Estimated by a model fitted to DFT

zinc-blende SiC, Au_Si substitution next to substitutional boron on the carbon sublattice by ML-predicted HSE06 (remark: shallow levels aren't counted) → energy of the 0/-1 transition above the valence band top 1.13 eV
rutile GeO2 in P42/mnm, Al_Ge-La_Ge complex by ML-HSE06 (remark: shallow levels aren't counted) → E(0/-1) − E_VBM 0.96 eV
2H-AlN, vacant N site directly beside one Sn atom in place of a host Al atom by ML-estimated HSE06 → binding energy of the pair in charge state +2 0.47 eV
beta-Si3N4 in P63/m, In occupying one Si site paired with P at a site normally held by Si at nearest-neighbour distance by ML-predicted HSE06 → fixed-charge binding energy (q = 0) 0.8 eV
monoclinic HfO2 in P21/c, La on Hf's site next to interstitial vanadium (V, which isn't a vacancy) by ML-predicted DFT-HSE06 → binding energy of the complex (Fermi level in the middle of the gap, > 0 is attractive) 0.77 eV
cubic diamond (C), single Li interstitial paired with substitutional Nb on the C site at nearest-neighbour distance by ML-HSE06 (remark: shallow levels aren't counted) → ε(+2/+1) referenced to the valence band edge 1.99 eV
diamond cubic Si, nearest-neighbor pair of Sb substituting for Si and Ag replacing a Si atom by ML-estimated HSE06 → binding energy evaluated at the valence band's top 0.16 eV
hexagonal BN, interstitial Cl next to interstitial Li by ML-HSE06 (remark: shallow levels aren't counted) → +2/+1 charge-state transition energy above the VBM 2.02 eV
zinc-blende InP, -2 state of Mo_In bound to a nearest-neighbour In vacancy by surrogate r2SCAN → hopping barrier for long-range diffusion 1.89 eV
WS2 in P63/mmc, interstitial niobium diffusion, bulk 2H, charge 0 by ML-estimated HSE06 → activation energy for migration 1.59 eV
Al2O3, Br on O moving with a neighbouring V_O, q = +1, θ-phase by ML-r2SCAN → activation energy for migration 4.25 eV
bixbyite Sc2O3, vacancy left by a missing O atom and the K interstitial side by side by ML-predicted HSE06 → binding energy in the neutral charge state 1.24 eV
SnO2, mobile interstitial Cr with charge +1, rutile by ML-predicted HSE06 → hopping barrier for long-range diffusion 0.44 eV
fluorite CaF2, complex of Ag on the Ca sublattice and Hf substituting for Ca at nearest-neighbour separation by surrogate HSE06 (remark: shallow levels aren't counted) → (-1/-2) level measured from the valence band maximum 9.16 eV
HfZrO4 in Pc, La on Zr's site next to Zn on Zr's site, an ordered alloy by surrogate HSE06 (remark: shallow levels aren't counted) → CBM-referenced depth of ε(+2/+1) 5.18 eV
wurtzite GaN in P63mc, Ta_Ga-Y_Ga pair by surrogate HSE06 (remark: shallow levels aren't counted) → E_C − ε(+2/+1) 0.72 eV